Estimated by a model fitted to DFT

{"compound": "sapphire (Al2O3)", "system": "nearest-neighbor pair of Ga substituting for O and a Ca atom occupying an Al site", "method": "ML-predicted HSE06", "remark": "shallow levels aren't counted", "transition level above valence band (+5/+4) [eV]": 0}
{"compound": "ZrO2", "space_group": "P42/nmc", "system": "W migration by the interstitial mechanism, tetragonal, charge 0", "method": "ML-estimated r2SCAN", "migration barrier [eV]": 1.82}
{"compound": "α-quartz SiO2", "space_group": "P3221", "system": "interstitial K next to interstitial O", "method": "surrogate HSE06", "remark": "shallow levels aren't counted", "thermodynamic charge transition level (+2/+1) from the valence band [eV]": 0}
{"compound": "bixbyite In2O3", "space_group": "Ia-3", "system": "one Al atom in place of a host In atom next to one Te atom in place of a host O atom", "method": "ML-HSE06", "pair binding energy (Al_In(0) + Te_O(+2) → Al_In–Te_O(+2)) [eV]": 1.05}
{"compound": "zinc-blende GaAs", "space_group": "F-43m", "system": "1NN complex of a single K atom replacing Ga with the N-on-As substitution", "method": "surrogate HSE06", "binding energy of the pair in charge state -1 [eV]": 1.2}
{"compound": "rutile GeO2", "system": "single Se atom replacing O and Ga occupying one Ge site on neighbouring sites", "method": "ML-estimated HSE06", "remark": "shallow levels aren't counted", "ε(+5/+4) referenced to the valence band edge [eV]": 0.06}
{"compound": "HfZrO4", "space_group": "Pc", "system": "first-neighbour pair formed by Mn at a site normally held by Hf and an extra Li atom between lattice sites, an ordered alloy", "method": "surrogate HSE06", "remark": "shallow levels aren't counted", "location of ε(-1/-2) above the valence band edge [eV]": 4.48}
{"compound": "3C-SiC", "system": "Ag_C-Al_Si pair", "method": "ML-estimated HSE06", "defect-pair binding energy for Ag_C(+2) + Al_Si(-1) → Ag_C–Al_Si(+1) [eV]": 1.75}
{"compound": "CdTe", "system": "Ge_int, q = +2, zinc-blende", "method": "surrogate HSE06", "migration barrier [eV]": 0.85}
{"compound": "MgO", "system": "+2 state of Ag on interstitial sites, rock-salt", "method": "ML-r2SCAN", "migration barrier [eV]": 0.79}
{"compound": "monoclinic HfO2", "space_group": "P21/c", "system": "Be on Hf's site next to Li on Hf's site", "method": "surrogate HSE06", "binding energy (positive if they attract) (Be_Hf(0) + Li_Hf(0) → Be_Hf–Li_Hf(0)) [eV]": 1.58}
{"compound": "bulk hexagonal BN", "system": "Hf at a site normally held by B in the first coordination shell of N at a site normally held by B", "method": "ML-predicted HSE06", "fixed-charge binding energy for Hf_B(0) + N_B(0) → Hf_B–N_B(0) [eV]": 1.93}
{"compound": "anatase TiO2", "system": "calcium on the titanium site next to substitutional nitrogen on the oxygen sublattice", "method": "ML-estimated HSE06", "binding energy (positive if they attract) (Fermi level at the host's own trapped hole's level) [eV]": 0.03}
{"compound": "wurtzite GaN", "system": "Mg occupying one Ga site in the first coordination shell of Cu occupying one Ga site", "method": "ML-predicted HSE06", "remark": "shallow levels aren't counted", "position of the 0/-1 level above the VBM [eV]": 0.38}
{"compound": "bulk 2H-MoS2", "system": "first-neighbour pair formed by an extra Cr atom between lattice sites and F substituting for S", "method": "estimated HSE06", "binding energy (positive if they attract) (F_S(-1) + Cr_i(0) → F_S–Cr_i(-1)) [eV]": 1.07}
{"compound": "alpha-SnO", "space_group": "P4/nmm", "system": "substitutional Ge on the Sn sublattice beside Be in place of one Sn atom", "method": "surrogate HSE06", "binding energy of the pair in charge state -1 [eV]": 0.01}
{"compound": "crystalline InGaZnO4, with Ga and Zn ordered in rows", "system": "one Cd atom in place of a host Ga atom in the first coordination shell of one Ti atom in place of a host Zn atom", "method": "estimated HSE06", "remark": "shallow levels aren't counted", "ε(+2/+1) above the valence band maximum [eV]": 0.03}
{"compound": "wurtzite AlN", "system": "K_Al-Y_Al complex", "method": "surrogate HSE06", "remark": "shallow levels aren't counted", "-1/-2 level relative to the VBM [eV]": 2.02}
{"compound": "C", "space_group": "Fd-3m", "system": "Be interstitial [+2], diamond-cubic", "method": "ML-HSE06", "diffusion barrier [eV]": 1.34}
{"compound": "rhombohedral LaAlO3", "system": "Co atom at an interstitial site beside Ta in place of one La atom", "method": "ML-predicted HSE06", "remark": "shallow levels aren't counted", "charge transition level (+4/+3) below the conduction band minimum [eV]": 3.24}
{"compound": "silicon", "system": "manganese atom at an interstitial site next to a Mn_i interstitial", "method": "surrogate HSE06", "stabilization energy of the pair in Mn_i(0) + Mn_i(0) → Mn_i–Mn_i(0) [eV]": 1.13}
{"compound": "A-type La2O3", "system": "K_i interstitial beside C on the La site", "method": "surrogate HSE06", "remark": "shallow levels aren't counted", "ε(-3/-4) referenced to the valence band edge [eV]": 4.18}
{"compound": "TiN", "space_group": "Fm-3m", "system": "Si migration by the vacancy mechanism, rock-salt, on N's site, paired with a vacancy of N", "method": "ML-estimated r2SCAN", "migration barrier [eV]": 4.03}
{"compound": "monoclinic Ga2O3", "system": "complex of sulfur in place of one oxygen atom and an extra, interstitial oxygen atom", "method": "ML-predicted HSE06", "binding energy (positive if they attract) (S_O(+2) + O_i(0) → S_O–O_i(+2)) [eV]": 2.15}
{"compound": "tetragonal SrTiO3", "system": "nearest-neighbor pair of Re replacing a Sr atom and Al substituting for Sr", "method": "ML-HSE06", "remark": "shallow levels aren't counted", "E(+5/+4) − E_VBM [eV]": 1.23}
{"compound": "2H-WSe2", "system": "Te replacing a Se atom beside a Re atom occupying a W site", "method": "estimated HSE06", "remark": "shallow levels aren't counted", "thermodynamic +1/0 level above the valence band [eV]": 1.07}
{"compound": "rutile SnO2", "system": "Ba on the Sn sublattice and the Mo_Sn substitutional defect on neighbouring sites", "method": "ML-HSE06", "remark": "shallow levels aren't counted", "+1/0 thermodynamic level (from VBM) [eV]": 0.67}
{"compound": "CuAu-I ordered InGaAs2", "space_group": "P-4m2", "system": "complex of one Cd atom in place of a host Ga atom and Be on the Ga sublattice at nearest-neighbour separation, an ordered alloy", "method": "ML-estimated HSE06", "remark": "shallow levels aren't counted", "distance of the -1/-2 level below the conduction band [eV]": 0.42}
{"compound": "C-type Sc2O3", "system": "nearest-neighbour configuration of the F-on-O substitution and the Cu_Sc substitutional defect", "method": "ML-estimated HSE06", "remark": "shallow levels aren't counted", "+2/+1 ionization level above the VBM [eV]": 0.32}
{"compound": "ZnSe", "space_group": "F-43m", "system": "diffusing Pt interstitials with charge +1, zinc-blende", "method": "ML-HSE06", "long-range migration barrier [eV]": 0.47}
{"compound": "zinc-blende GaSb", "system": "Pt in interstitial configuration with charge +1", "method": "ML-predicted HSE06", "kinetic barrier to long-range diffusion [eV]": 0.44}
{"compound": "TaN", "space_group": "P-6m2", "system": "N-site Cr with an adjacent N vacancy, WC-type", "method": "estimated r2SCAN", "migration barrier [eV]": 4.74}